Estimates for ideal, clean interfaces

crystal & functional & remark & work of separation [J/m²] \\
\hline
film of Ho(10$\bar{1}$1) [P6$_{3}$/mmc] on GaN(10$\bar{1}$0) [P6$_{3}$mc] & ML-r2SCAN+rVV10 & this method failed a lab check: work of separation & 2.96 \\
P4/mcc NbTe4(110) on Pm-3m Ca3PN(110) & ML-r2SCAN+rVV10 & this method failed a lab check: work of separation & 0.79 \\
film of Nb$_{3}$B$_{2}$(100) [P4/mbm] on SrMg(110) [Pm$\bar{3}$m] & ML-r2SCAN+rVV10 & - & 2.04 \\
Ir(111) on top of Ni$_{2}$B(112) (CuAl2 structure) & ML-r2SCAN+rVV10 & this method has passed no lab check, and failed one on pairs that react & 4.54 \\
film of MgAg(110) [Pm$\bar{3}$m] on InP(110) [F$\bar{4}$3m] & ML-r2SCAN+rVV10 & this method failed a lab check: work of separation & 1.38 \\
film of TiAl$_{3}$(101) [I4/mmm] on KF(100) [Fm$\bar{3}$m] & ML-r2SCAN+rVV10 & this method failed a lab check: work of separation & 0.53 \\
I4/m Nb5Te4(100) on Pm-3m TiRu(111) & ML-r2SCAN+rVV10 & - & 2.46 \\
I4/mcm W2B(211) on Pm-3m LaMg(100) & ML-r2SCAN+rVV10 & - & 3.24 \\
P63/mmc Zn(0001) on Pnma NaMgF3(010) & ML-r2SCAN+rVV10 & this method failed a lab check: work of separation & 0.44 \\
film of Nb$_{2}$C(011) [Pnma] on MnPS$_{3}$(001) [C2/m] & ML-r2SCAN+rVV10 & this method failed a lab check: work of separation & 1.79 \\
film of La$_{2}$BiO$_{2}$(103) [I4/mmm] on TlBiTe$_{2}$(0001) [R$\bar{3}$m] & ML-r2SCAN+rVV10 & this method failed a lab check: work of separation & 0.41 \\
C2 Ni5Ge3(110) on R-3m NaN3(01-12) & ML-r2SCAN+rVV10 & this method failed a lab check: work of separation & 0.74 \\
Immm V3B4(110) on P6/mmm TaB2(10-12) & ML-r2SCAN+rVV10 & - & 4.1 \\
Ti(0001) on top of NiSi(011) (MnP structure) & ML-r2SCAN+rVV10 & this method has passed no lab check, and failed one on pairs that react & 4.4 \\
film of Pb$_{2}$OClF(010) [Cmme] on CdS(100) [F$\bar{4}$3m] & ML-r2SCAN+rVV10 & - & 1.14 \\
I4/mmm Y2BiO2(001) on Pm-3m RuAl(110) & ML-r2SCAN+rVV10 & - & 2.82 \\
film of ZrSi$_{2}$(010) [Cmcm] on CdCN$_{2}$(01$\bar{1}$2) [R$\bar{3}$m] & ML-r2SCAN+rVV10 & this method failed a lab check: work of separation & 1.63 \\
film of Cu$_{3}$Al(001) [Pmmn] on Ru$_{5}$Si$_{3}$(010) [Pbam] & ML-r2SCAN+rVV10 & - & 4.21 \\
I-42d AgInS2(101) on Fm-3m NaBr(110) & ML-r2SCAN+rVV10 & - & 0.36 \\
Hf(0001) on top of La$_{2}$SiO$_{5}$(100) (X1 oxyorthosilicate structure) & ML-r2SCAN+rVV10 & this method failed a lab check: a work of adhesion's change between two substrates & 1.56 \\
P-3m1 Sb2Te(0001) on P-3m1 MgBr2(0001) & ML-r2SCAN+rVV10 & this method failed a lab check: work of separation & 0.18 \\
film of PdCu$_{3}$(110) [Pm$\bar{3}$m] on Pb(110) [Fm$\bar{3}$m] & ML-r2SCAN+rVV10 & - & 2.36 \\
film of Pd$_{4}$Se(110) [P$\bar{4}$2$_{1}$c] on Hf$_{5}$Te$_{4}$(110) [I4/m] & ML-r2SCAN+rVV10 & - & 2.49 \\
Zn(0001) on top of SiO$_{2}$(001) (α-cristobalite structure) & ML-r2SCAN+rVV10 & this method failed a lab check: a work of adhesion's change between two substrates & 1.05 \\